# Output of a DFT surrogate for known or invented materials (not first-principles results)

Crystal & Symmetry & Theory & Remark & Minimum lattice contribution to the thermal conductivity [W/m·K] \\
\hline
Sr₂Mg₇Al₆Ga₂ & I4₁/amd, no. 141 & ML-r²SCAN & probably metallic, and in good metals electrons carry most of the heat & 0.87 \\